Source of all values: a machine-learned model estimating the named method's output, not calculations or measurements. Some random noise has been added.

For a system consisting of the In(101)/C40-type TaSi2(11-21) junction incorporating Ti at an areal density of 10.4 nm^-2 (remark: this method has passed no lab check, and failed one on pairs that react), the ML-r2SCAN+rVV10 film-substrate work of separation (including relaxation, with the impurity remaining on the surface where it is more stable) is 2.7 J/m².
Checked the ML-r2SCAN film-substrate work of separation (including relaxation, with the impurity remaining on the surface where it is more stable) for the K(110)/rock salt-type TiN(110) interface with Cl at a dose of 1.1e15 cm^-2 (remark: not checked against measurements) and got 0.5 J/m².
For a system consisting of aluminium diboride-type ScB2(10-11) coated with Mo(110), with 1.1e15 atoms/cm² of Cr at the boundary (remark: not checked against measurements), the ML-r2SCAN relaxed interfacial work of separation is about 4.1 J/m².
The ML-r2SCAN+rVV10 value of the work of separation (relaxed, with the impurity staying on whichever surface gives the lower energy) for TiN(001) on TaN(10-11) (ε-TaN type) with B at a coverage of 0.28 ML between them (remark: this method has passed no lab check, and failed one on pairs that react) is 2.7 J/m².
For the relaxed work of adhesion for β-YF3-type YF3(010) covered first with H impurities at 9.9e14 cm⁻² and then with Sn(100) (remark: not checked against measurements), the ML-r2SCAN value is 0.02 J/m².
Within ML-r2SCAN, the work of separation after relaxation for Tl(0001) on Fe2P-type Pd2Si(0001) with 8.3e14 atoms/cm² of B trapped beneath the film (remark: not checked against measurements) comes to 1.0 J/m².
The ML-r2SCAN number for the relaxed work of adhesion of ZrO2(001) (tetragonal zirconia type) covered first with 1/4 ML of O and then with Ag(001) (remark: not checked against measurements) is 0.98 J/m².
